Machine-learning estimates, not calculations

## hexagonal WC (11-20)/anti-ThCr2Si2-type Gd2BiO2 (001) junction
ML-r2SCAN+rVV10 results
work of separation W_sep: 3.17 J m-2

## K(110) on MoB2(10−14) (rhombohedral MoB2 structure)
ML-r2SCAN+rVV10 results
remark: this method has passed no lab check, and failed one on pairs that react
work of separation W_sep: 1.3 J m-2

## tetragonal FeGa3 (111)/hexagonal CdSe (0001)B junction
ML-r2SCAN+rVV10 results
work of separation W_sep: 1.39 J m-2

## hexagonal NbN (10-11)/hexagonal InGaO3 (0001) junction
ML-r2SCAN+rVV10 results
remark: this method failed a lab check: work of separation
work of separation W_sep: 2.78 J m-2

## P63/mmc NbSe2(0001) on P-3m1 CaO2H2(0001)
ML-r2SCAN+rVV10 results
remark: this method failed a lab check: work of separation
work of separation W_sep: 0.35 J m-2

## cubic OsSi (100)/tetragonal Sr4P2O (001) junction
ML-r2SCAN+rVV10 results
work of separation W_sep: 2.55 J m-2

## Im-3m Na(110) on C2/m CuAl(11-2)
ML-r2SCAN+rVV10 results
work of separation W_sep: 1.25 J m-2

## P-6m2 ZrTe(10-11) on R-3m PdCoO2(0001)
ML-r2SCAN+rVV10 results
work of separation W_sep: 5.01 J m-2

## tetragonal HfO2 (001)/orthorhombic CaH2 (001) junction
ML-r2SCAN+rVV10 results
work of separation W_sep: 1.02 J m-2

## tetragonal MnF2 (100)/chalcopyrite CaGeN2 (110) junction
ML-r2SCAN+rVV10 results
work of separation W_sep: 1.11 J m-2

## trigonal Ta2C (01-11)/cubic MgAu (110) junction
ML-r2SCAN+rVV10 results
work of separation W_sep: 2.39 J m-2

## tetragonal Nb3B2 (110)/α-MoB (001) junction
ML-r2SCAN+rVV10 results
work of separation W_sep: 4.99 J m-2

## F-43m SiC(111)A on P21/m V2O5(001)
ML-r2SCAN+rVV10 results
work of separation W_sep: 2.13 J m-2

## tetragonal Mo2B (101)/cubic TiRu (110) junction
ML-r2SCAN+rVV10 results
work of separation W_sep: 5.05 J m-2

## P4/mmm TiAl(001) on P42/mnm RuO2(110)
ML-r2SCAN+rVV10 results
work of separation W_sep: 6.64 J m-2

## rhombohedral Ni3S2 (21-31)/hexagonal NiAs (10-10) junction
ML-r2SCAN+rVV10 results
work of separation W_sep: 1 J m-2

## Pnma Co2Si(001) on I4/mmm NbPd3(101)
ML-r2SCAN+rVV10 results
work of separation W_sep: 5.16 J m-2

## orthorhombic Bi2TeO6 (010)/antifluorite Na2O (110) junction
ML-r2SCAN+rVV10 results
work of separation W_sep: 1.44 J m-2

## Pnma Bi2S3(100) on I-42d CdGeAs2(100)
ML-r2SCAN+rVV10 results
work of separation W_sep: 0.54 J m-2

## rock-salt TbTe (100)/orthorhombic CuSbS2 (001) junction
ML-r2SCAN+rVV10 results
remark: this method failed a lab check: work of separation
work of separation W_sep: 1.16 J m-2

## I-4 Ni3P(110) on P-6m2 WN(0001)
ML-r2SCAN+rVV10 results
work of separation W_sep: 4.4 J m-2

## Im-3m Cs(110) on Pm-3m TbMg(110)
ML-r2SCAN+rVV10 results
work of separation W_sep: 0.33 J m-2

## Fm-3m Ag(111) on Fm-3m K2S(110)
ML-r2SCAN+rVV10 results
remark: this method failed a lab check: work of separation
work of separation W_sep: 0.6 J m-2

## Pm-3m NiAl(110) on I4/mcm CuAl2(110)
ML-r2SCAN+rVV10 results
work of separation W_sep: 2.77 J m-2

## cubic LaNi2 (111)/cubic ScPdSb (110) junction
ML-r2SCAN+rVV10 results
remark: this method failed a lab check: work of separation
work of separation W_sep: 2.19 J m-2